Estimates, from a fitted model

For each compound: ML-estimated elastic stiffness c_12 [GPa]; ML-estimated bulk modulus [GPa]
Ba₂NBr, 28.4 41
Ag₀.₉₄Au₀.₀₆, 92 110
Zr₂Tb₂O₇, 106 170
MnBa₃CsBr₆Cl₃, 16.9 24
CoGd, 51 65
Cu₀.₉₉₇₇Ni₀.₀₀₂₃ (space group Fm3̄m), 125 140
Ag₀.₉Au₀.₁, 93 110
NiCoLa, 47.6 80
Ce0.1Eu0.9, 12.2 13
FeTlGe₃SO₄, 40.7 43
Re₀.₈₅Os₀.₁₅, 269 380
Ta₀.₀₅V₀.₉₅N₀.₉₁, 141 280
Bi₂BaO₄, 21.3 26
Nb₀.₂Zr₀.₈ (space group Im3̄m), 80 90
Ca₀.₀₈₁Mg₀.₀₆₉Al₁.₉Cr₀.₁Fe₂.₉₂₅Ru₂.₉O₁₂, 151 200
RuEu₂Si₆, 59 90